Compound & Symmetry & Case & Method & Remark & Result \\
\hline
Ca$_{2}$Ti$_{5}$Zn$_{7}$InRe$_{4}$ & C2/m & - & ML-r²SCAN & - & formation energy -0.27 eV/atom \\
Sm$_{2}$OSe$_{2}$ & Pnma & - & ML-r2SCAN+rVV10 & - & hole mass 0.88 m_e \\
Sr$_{3}$Cr$_{2}$O$_{6}$ (strontium chromium oxide) & I4/mmm & - & ML-PBE0 & - & static dielectric constant 14.7 \\
Pb3Al on amorphous SiO2 & - & - & ML-r²SCAN & a learned potential made the glass & unrelaxed work of separation 0.06 J/m² \\
Nd$_{2}$Mn$_{3}$S$_{3}$Br$_{6}$ & Imm2 & - & ML-r2SCAN+rVV10 & - & electron effective mass 2.35 m_e \\
Ca$_{2}$TiO$_{4}$ (calcium titanium oxide) & P2$_{1}$/c & - & ML-r²SCAN & - & mean linear thermal expansion at 300 K 10.7 ppm/K \\
NaTl$_{2}$YBr$_{6}$ (sodium thallium yttrium bromide) & P2$_{1}$/c & - & ML-r2SCAN and r2SCAN+rVV10 & - & static dielectric constant 11.8 \\
CaCo$_{2}$VO$_{4}$ (calcium cobalt vanadium oxide) & I$\bar{4}$2m & (102) facet & ML-r²SCAN & - & ionization potential 3.30 eV \\
SnRe2O6 & P-31m & (10-12) surface plane & ML-r²SCAN & - & ionization potential 5.19 eV \\
MgO2 & C2 & (111) surface & ML-r²SCAN & - & ionization potential 5.46 eV \\
Ag$_{2}$ScInO$_{4}$ (silver scandium indium oxide) & P$\bar{3}$m1 & magnesium replacing scandium (Mg$_\text{Sc}$) & ML-r2SCAN with HSE06 band edges & further charges may be stable & transition level above valence band (0/-1) 0.30 eV \\
CsN2S4 & P-1 & (010) surface & ML-r2SCAN+rVV10 & - & ionization potential 5.18 eV \\
P-6m2 WC(10-10) on P3121 BiPO4(10-10) & - & - & ML-r2SCAN+rVV10 & this method failed a lab check & work of separation 0.47 J/m² \\
a-NdLuO$_{3}$ on silicon & - & - & ML-r2SCAN with hybrid band edges & a learned potential made the glass; this method failed a lab check; 4f levels left out & electron barrier 1.70 eV \\
B7C6N7 & R3m & - & ML-r²SCAN & - & electronic permittivity by r2SCAN 6.01 \\
La$_{2}$ScCu$_{3}$Sb$_{4}$ (lanthanum scandium copper antimonide) & I$\bar{4}$2d & iron replacing scandium (Fe$_\text{Sc}$) & ML-r2SCAN with HSE06 band edges & further charges may be stable & transition level above valence band (+1/0) 0.11 eV \\
Sr$_{3}$Nb$_{2}$As$_{4}$ (strontium niobium arsenide) & P2$_{1}$/c & - & ML-r²SCAN & - & bulk modulus 59 GPa \\
amorphous Al54As46 oxide & - & - & ML-r²SCAN & a learned potential made the glass & formation energy -2.58 eV/atom \\
Ti3ZrC3N & P4/mmm & - & ML-r²SCAN & - & estimated band gap 0.00 eV \\
glassy Sn$_{21.6}$Zn$_{7.8}$In$_6$Ga$_{1.9}$O$_{62.8}$ & - & - & ML-r2SCAN+rVV10 & a learned potential made the glass & density 6.46 g/cm³ \\
NaLiTi$_{2}$H$_{2}$F$_{12}$ & C2/c & - & ML-r²SCAN & - & bulk modulus 22.1 GPa \\
FrRbLiZnCl$_{5}$ & R$\bar{3}$ & - & ML-r²SCAN & - & estimated band gap 4.92 eV \\
CuZn(110) on a rock salt-type potassium chloride (001) substrate & - & - & ML-r2SCAN+rVV10 with HSE06 band edges & - & electron barrier 3.38 eV \\
SnAs$_{2}$O$_{6}$ & C2/c & tin vacancy migration, ion charge: 2, path: the easiest & ML-HSE06 on a learned potential's paths & - & migration barrier 1.57 eV \\
K$_{12}$Li$_{2}$In$_{2}$Cu$_{6}$Te$_{6}$S$_{7}$ & P$\bar{1}$ & - & ML-r²SCAN & - & electronic permittivity by r2SCAN 4.84 \\
GeSiC2 & P-4m2 & (100) surface & ML-r²SCAN & - & surface energy 2.85 J/m2 \\
SrMg$_{3}$Mo$_{2}$S$_{2}$O$_{8}$ & Pna2$_{1}$ & - & ML-r²SCAN & - & formation energy -2.43 eV/atom \\
magnesium gallate & P2$_{1}$/m & - & ML-HSE06 & - & electronic permittivity 3.41 \\
amorphous W93Lu7 oxide & - & - & ML-r2SCAN+rVV10 & a learned potential made the glass & formation energy -2.31 eV/atom \\
bcc tantalum(110) with a hexagonal Pt$_{2}$Si$_{3}$(0001) overlayer & - & - & ML-r2SCAN+rVV10 & this method failed a lab check & work of separation 4.09 J/m² \\
glassy Hf$_{0.69}$Si$_{0.2}$Nb$_{0.07}$La$_{0.04}$O$_{2.015}$ & - & - & ML-r2SCAN+rVV10 & a learned potential made the glass & formation energy -3.50 eV/atom \\
La4N2Se3 & Pnnm & (110) surface, from the bulk band edges & ML-HSE06 & - & ionization potential 5.06 eV \\